CoSb2F8 in C2/c by ML-HSE06 => electronic contribution to the dielectric constant 2.53
Ba6Ti3O14 in P3 by ML-HSE06 => electronic contribution to the dielectric constant 3.39
VFeSbO6 in P42nm by ML-r2SCAN and r2SCAN+rVV10 => electronic contribution to the dielectric constant 6.32
Al4La2Ba6O15 in P2/c by ML-HSE06 => electronic contribution to the dielectric constant 3.42
ordered Sr2SiBr0.25Cl1.75O3 in I4/m by ML-HSE06 => electronic contribution to the dielectric constant 2.89
β-BaV2P4O14 by ML-r2SCAN+U and HSE06 => electronic contribution to the dielectric constant 2.86
AuF3 in C2/c by ML-HSE06 => electronic contribution to the dielectric constant 3.03
ordered Cd0.75Hg0.25Te in R3m by ML-r²SCAN => clamped-ion permittivity ε∞ computed with the r2SCAN functional 9.0
Sr3Ta2Cd3Fe2O14 in C2/c by ML-r2SCAN+U and PBEsol+U => electronic contribution to the dielectric constant 5.51
GaAsO3 in Pnma by ML-PBE0 => electronic contribution to the dielectric constant 4.56
Ce2NaHO3 in Immm by ML-HSE06 => electronic contribution to the dielectric constant 4.63
HgNi4C2O12 in I-42m by ML-HSE06 => electronic contribution to the dielectric constant 4.55
SnMgAsP in I212121 by ML-HSE06 => electronic contribution to the dielectric constant 8.5
Mg5BaSb4 in P-3m1 by ML-r2SCAN and r2SCAN+rVV10 => electronic contribution to the dielectric constant 10.2
SrSnTe2S3 in P1 by ML-r2SCAN and r2SCAN+rVV10 => electronic contribution to the dielectric constant 9.8
Mo2TeSe3 in Cmce by ML-r²SCAN => electronic contribution to the dielectric constant 13.4
Na2GeO3 in P212121 by ML-r²SCAN => clamped-ion permittivity ε∞ computed with the r2SCAN functional 2.61
TaCa2Li3O6 in C2/m by ML-r²SCAN => clamped-ion permittivity ε∞ computed with the r2SCAN functional 3.52
Ag3NaRb3K2Br9 in Pmm2 by ML-r2SCAN and r2SCAN+rVV10 => electronic contribution to the dielectric constant 3.11
Be2MgSb2 in P1 by ML-HSEsol => electronic contribution to the dielectric constant 11.9
In2MgSiN4 in Pc by ML-r²SCAN => clamped-ion permittivity ε∞ computed with the r2SCAN functional 5.37
PaInMg2O6 in R3 by ML-HSE06 => electronic contribution to the dielectric constant 3.80
Sb4As2Se3 in P-3m1 by ML-r²SCAN => clamped-ion permittivity ε∞ computed with the r2SCAN functional 31.7
NbSr9SO14 in Cc by ML-r²SCAN => electronic contribution to the dielectric constant 3.63